Surrogate-model predictions

Q: What does surrogate r2SCAN+rVV10 give for cubic CeO2 (111) on an orthorhombic Y3TaO7 (110) substrate?
A: The work of separation is 2.13 J/m².

Task: estimate the surrogate r2SCAN+rVV10 result for cubic V3Sn (100) on a hexagonal Nb3S4 (11-20) substrate.
Answer: work of separation 2.14 J/m²

Task: estimate the surrogate r2SCAN+rVV10 result for cubic Ti2C (111) on a TaN (10-11) [P-6m2] substrate.
Answer: work of separation 4.4 J/m²

Q: What does surrogate r2SCAN+rVV10 give for orthorhombic Y3Ge4 (001) on a scheelite-type CaZnF4 (001) substrate (remark: this method failed a lab check: work of separation)?
A: The work of separation is 1.53 J/m².

Q: What does surrogate r2SCAN+rVV10 give for inverse perovskite Ti3InN (100) on a body-centered cubic Na (110) substrate?
A: The work of separation is 0.97 J/m².

Task: estimate the surrogate r2SCAN+rVV10 result for the Mo2N (100)–Ni (001) interface (remark: this method has passed no lab check, and failed one on pairs that react).
Answer: work of separation 3.86 J/m²

Task: estimate the surrogate r2SCAN+rVV10 result for Fd-3m SrPd2(110) on Pm-3m ScPt3(100).
Answer: work of separation 2.91 J/m²

Q: What does surrogate r2SCAN+rVV10 give for hexagonal AlB2 (0001) on a rhombohedral InF3 (10-14) substrate (remark: this method failed a lab check: work of separation)?
A: The work of separation is 1.85 J/m².